Predictions of a model fitted to DFT for materials that may not exist

We ran ML-r²SCAN+rVV10 on Cu and C on each other's sites in C8H12CuN18O6 (P-1) (charge: 0) and found that its energy to exchange two nearby atoms is 2.2 eV.
When P and Cr on each other's sites in chromium diphosphide (CrP2) (P21/c) (charge: 0) is calculated with ML-r2SCAN, the energy to exchange two nearby atoms is 3.9 eV.